Estimates, from a fitted model

Columns: ML-estimated elastic constant c11 [GPa]; ML-estimated total thermal conductivity [W/(m K)]
Ca$_{2}$Nb$_{3}$CoO$_{11}$ = 190, 1.8
KCaGe$_{2}$Pb$_{2}$F$_{15}$ = 69, 0.8
Mg$_{0.99}$Mn$_{0.01}$O$_{2}$Li$_{2}$ = 230, 15
K2PdI6 = 19, 0.69
Tb$_{2}$Ti$_{2}$Se$_{7}$ = 120, 0.78
CeRu4Sb11.9Mg0.1 = 180, 2.3
Al0.6B0.4N (P63mc) = 430, 27
CaBi$_{6}$Se$_{10}$ = 80, 0.8
RbBaF$_{3}$ = 71, 1.9
PtNF = 170, 14
Mo$_{3}$Sb$_{1.8}$Te$_{5.2}$ = 120, 3.7
Cu$_{2}$SiS$_{4}$ (R$\bar{3}$, No. 148) = 90, 1.7
YCo$_{4}$Al$_{12}$ (Im$\bar{3}$, No. 204) = 230, 14
YbRu$_{4}$In$_{12}$ = 150, 4.8
DyFe2Mn4Si6 = 340, 4.3
V0.0292Fe2.8957Ca0.081Mg0.069Al1.9Si3O12 = 300, 4.4
HfIr$_{3}$Pd$_{3}$ = 370, 36
Cd$_{2}$Mg (P6$_{3}$/mmc, No. 194) = 76, 61
Yb$_{2}$Co$_{17}$ = 210, 27
Cs$_{3}$CuCl$_{5}$ = 22, 0.67
Ba$_{2}$P = 47, 3.2
Fe0.82Ni0.18 (Fm-3m) = 180, 70
Zn$_{0.92}$La$_{0.08}$O = 190, 7.3
Sr5Al4O11 = 180, 2.9